# Values estimated by a neural network for materials that may not exist (not simulated directly)

HgMg(SCN)<sub>4</sub> [No. 82]
functional: ML-hybrid DFT (HSE06)
estimated band gap E<sub>g</sub>: 3.73 eV